To the reader: each result here is what a machine-learned model estimates the named functional would give, not a calculation or measurement. Some random noise has been added.

Density functional theory with ML-HSE06 puts the association energy (energy released on pairing, with all species neutral) for an extra Fe atom between lattice sites paired with a substitutional Mo atom at nearest-neighbour distance in germanium at 2.25 eV.
System: an interstitial Fe atom bound to a vacant site bordered by two Zn in substitutional positions in Si; functional: ML-HSE06; trapping energy (energy released when the neutral cluster binds one more neutral interstitial): 2.5 eV.
Note on a single Zn interstitial directly beside an interstitial Mn atom in silicon: pair dissociation energy (energy needed to split the neutral pair into isolated neutral defects) with ML-HSE06 is 1.3 eV.
Turning to the vacancy-dopant cluster P2V in silicon with an interstitial Zn atom attached, the ML-HSE06 capture energy (drop in energy on adding one neutral interstitial to the neutral cluster) amounts to 4.80 eV.
Checked the ML-HSE06 defect-pair binding energy (all species neutral, positive for attraction) for O on the Ge sublattice adjacent to N on a host lattice site in germanium and got 1.5 eV.
